Ca2TiSb3 (space group Cmcm, No. 63) | ML-r²SCAN+rVV10 | energy of formation: -0.86 eV/atom
TlAgBa2Nb4Te (space group P-42m, No. 111), neutral Te vacancy (V_Te), Te-rich chemical potentials | ML-r²SCAN+rVV10 | defect formation energy: 4.38 eV
ordered Cs1.5Rb0.5NpS3 (space group C2/m, No. 12) | ML-r²SCAN+rVV10 | mean electron mass: 11.9 m_e
ordered Hf0.5Ti0.5P (space group P-3m1, No. 164), (10-12)-oriented surface | ML-r2SCAN | surface energy: 1.56 J/m2